Task: estimate the ML-r2SCAN meta-GGA result for ScTiPt2 [P-1].
Answer: solar absorptance αs (opaque) 43.7 %

Task: estimate the ML-r2SCAN meta-GGA result for orthorhombic LaAg3Ti2 [Cmmm, No. 65].
Answer: C33 119 GPa

Q: What does ML-r²SCAN shifted to the HSE06 gap give for orthorhombic Sr2YMg2AlO7 [Ima2, No. 46]?
A: The estimated onset energy in excess of the band gap Eg is 0.594 eV.

Task: estimate the ML-r²SCAN+rVV10 result for the (103) surface of SrNa2GeSe4 [I222] (from the bulk band edges).
Answer: electron affinity (EA) 3.13 eV

Q: What does ML-r2SCAN meta-GGA give for La2MgGa [Cmcm]?
A: The mean atomic volume is 28.7 Å³/atom.

Q: What does ML-r²SCAN with HSE06's shift give for amorphous Zn59In29Sn12 oxide (remark: a learned potential made the glass; this method failed a lab check)?
A: The refractive index at a wavelength of 633 nm is 2.125.

Task: estimate the ML-r²SCAN+rVV10 shifted to the HSE06 gap result for C9H14ClNO6 [C2/c].
Answer: optical birefringence at 589 nm 0.26

Q: What does ML-r²SCAN+rVV10 give for orthorhombic Lu2CoTe3 [Immm, No. 71]?
A: The ε2 at 3 eV excluding the intraband (Drude) term is 9.1.